ML-r2SCAN predicts that V_N^{0} in RuZr4N2 [Cmcm] has a total magnetic moment change ΔM upon vacancy formation of 0.000 μ_B. ML-r2SCAN gives InCu5La12 [Immm] a product of resistivity and mean free path of 31.1 ×10⁻¹⁶ Ω m².